Calculated results with some random noise added

{"compound": "HfO2", "space_group": "Pca21", "system": "nearest-neighbor pair of Y at a Hf site and Al on the Hf site", "method": "approximate HSE06", "fixed-charge binding energy (q = 0) [eV]": 1.18}